# Properties predicted by machine learning for materials that may not exist

Rh2MnSn (space group Fm-3m), (110) surface | an ML model of the study of adsorption in HSE06+D4 (starting from r2SCAN's structures) | O adsorption energy (HSE06+D4): 0.44 eV
Mg3BeTe4 (100) surface (space group #215) | ML-RPBE | Ead of O using RPBE: 0.37 eV
CaNiO3 (space group I4/mcm), (110) surface | ML-r2SCAN | CH3 adsorption energy (r2SCAN): -0.74 eV
HfPdAu (111) surface (space group #62) | ML-RPBE | ΔE_CO* (RPBE): -1.09 eV
Nb2SnSe (space group P63/mmc), (0001) surface | ML-RPBE | ΔE_CO* (RPBE): -1.72 eV
Mg6Cd3In (001) surface (space group #22) | ML-RPBE | Ead of N using RPBE: -0.08 eV
YAgAuAl (space group F-43m), (100) surface | an ML model of the study of adsorption in HSE06+D4 (starting from r2SCAN's structures) | NH3 adsorption energy (HSE06+D4): -1.08 eV
MgNi15Ge4 (103) surface (space group #123) | an ML model of the study of adsorption in HSE06+D4 (starting from r2SCAN+rVV10's structures) | CO adsorption energy (HSE06+D4): -2.45 eV
CuGe (space group Cmcm), (001) surface | an ML model of the study of adsorption in HSE06+D4 (starting from r2SCAN's structures) | CO adsorption energy (HSE06+D4): -0.52 eV
HfVSiC (10-10) surface (space group #164) | ML-RPBE | ΔE_OH* (RPBE): -1.25 eV
CdIr2O4 (110) surface (space group #227) | an ML model of the study of adsorption in HSE06+D4 (starting from r2SCAN's structures) | H adsorption energy (HSE06+D4): -1.29 eV
ZrIn2SnN4 (110) surface (space group #31) | an ML model of the study of adsorption in HSE06+D4 (starting from r2SCAN+rVV10's structures) | S adsorption energy (HSE06+D4): -0.57 eV
TaRhSn (100) surface (space group #62) | ML-RPBE | ΔE_CH3* (RPBE): 0.50 eV
NaCo5Tc2Ge12 (11-20) surface (space group #186) | ML-r2SCAN | O adsorption energy (r2SCAN): -0.30 eV
Hf2ZnAl5 (010) surface (space group #55) | an ML model of the study of adsorption in HSE06 (starting from r2SCAN's structures) | HSE06 adsorption energy of O: -1.73 eV
BaMgAg2 (001) surface (space group #51) | ML-RPBE | ΔE_CO* (RPBE): -0.46 eV